Estimated by a model fitted to DFT

At the ML-estimated HSE06 level, the Ga interstitial [+1] in α-quartz SiO2 shows a migration energy of 0.31 eV.
According to ML-predicted r2SCAN, the Ge_N–V_N complex in rock-salt ZrN has an activation energy for migration of 4.01 eV.
According to ML-predicted HSE06, one Ag atom in place of a host In atom next to W substituting for In in bixbyite In2O3 in Ia-3 (remark: shallow levels aren't counted) has an energy of the +2/+1 transition below the conduction band bottom of 2.08 eV.
At the estimated HSE06 level, the Ba_Hf-Li_Hf pair in monoclinic HfO2 (remark: shallow levels aren't counted) shows a (-1/-3) level measured from the valence band maximum of 1.96 eV.
According to ML-estimated HSE06, the first-neighbour pair formed by substitutional Te on the Ge site and one H atom in an interstitial position in diamond-cubic Ge in Fd-3m has a neutral-state association energy of 1.82 eV.
According to estimated HSE06, a nearest-neighbor pair of tin at a gallium site and sulfur in place of one phosphorus atom in 3C-GaP has a binding energy (positive if they attract) (between neutral defects) of 0.32 eV.
According to ML-DFT (r2SCAN), vanadium diffusing interstitially in 4H-silicon carbide (charge state +3) has a migration barrier of 2.75 eV.
According to estimated HSE06, the Si_Ti substitutional defect and substitutional Cl on the O site side by side in anatase TiO2 has a pair binding energy at total charge +7 of 0.97 eV.
At the estimated HSE06 level, As occupying one N site and P on the N sublattice on neighbouring sites in wurtzite AlN shows a binding energy (positive if they attract) (As_N(0) + P_N(0) → As_N–P_N(0)) of 0 eV.
According to surrogate HSE06, the B_Al substitutional defect in the first coordination shell of one As atom in place of a host O atom in alpha-Al2O3 in R-3c has an association energy for As_O(0) + B_Al(0) → As_O–B_Al(0) of 1.54 eV.
According to ML-HSE06, Sc substituting for B with one Si atom in place of a host B atom as its nearest neighbour in h-BN in P63/mmc (remark: shallow levels aren't counted) has a depth of the +1/0 level below the CBM of 2.29 eV.
According to estimated HSE06, a single Cd atom replacing Ga immediately neighbouring Na at a site normally held by Ga in wurtzite GaN has a fixed-charge binding energy for Cd_Ga(0) + Na_Ga(+1) → Cd_Ga–Na_Ga(+1) of 0.59 eV.
According to ML-estimated HSE06, a single W atom replacing Hf in the first coordination shell of Ti at a site normally held by Zr in Hf0.5Zr0.5O2 in hafnia's polar orthorhombic form, with Hf and Zr in alternate (001) planes has an energy gain upon Ti_Zr(0) + W_Hf(+1) → Ti_Zr–W_Hf(+1) of 0.18 eV.
According to ML-predicted HSE06, germanium on a lattice site next to interstitial vanadium in diamond cubic Si (remark: shallow levels aren't counted) has a (+2/+1) double donor level above the valence band of 0.38 eV.
According to ML-r2SCAN, interstitial Zr atoms, q = +2 in zinc-blende ZnSe has an activation energy for migration of 1.34 eV.
At the estimated HSE06 level, a Cu atom occupying a Zr site next to Nb on the Zr site in monoclinic ZrO2 shows a fixed-charge binding energy (q = -3) of 0.24 eV.
At the ML-HSE06 level, the Cl interstitial and the Cl_O substitutional defect on neighbouring sites in wurtzite ZnO in P63mc shows a binding energy in the neutral charge state of -0.62 eV.
According to ML-HSE06, the nearest-neighbour configuration of H occupying one Ge site and Pt on the Si sublattice in SiGe, ordered as zinc blende (the real alloy is random) has a binding energy at E_F = mid-gap of 1.57 eV.
According to ML-estimated HSE06, the Sc_Mo-V_S complex in bulk 2H-MoS2 (remark: shallow levels aren't counted) has a 0/-1 level relative to the VBM of 0.07 eV.
According to surrogate HSE06, the N vacancy directly beside the Mn_i defect in β-Si3N4 (remark: shallow levels aren't counted) has a ε(0/-1) referenced to the valence band edge of 3.9 eV.
According to surrogate HSE06, the Se_O–V_O complex in charge state 0 in GeO2 in P42/mnm (rutile) has a kinetic barrier to long-range diffusion of 3.93 eV.
According to estimated HSE06, Si at an In site beside substitutional Hf on the In sublattice in zinc-blende InP has a binding energy evaluated at the conduction band's bottom of -0.3 eV.
According to ML-estimated HSE06, As on the Y site paired with Si at an Y site in bixbyite Y2O3 has a binding energy (positive if they attract) (As_Y(-2) + Si_Y(-1) → As_Y–Si_Y(-3)) of 1.12 eV.
At the ML-predicted HSE06 level, substitutional Nb on the Ga sublattice beside F in place of one O atom in monoclinic Ga2O3 (remark: shallow levels aren't counted) shows a transition level above valence band (+3/+2) of 2.36 eV.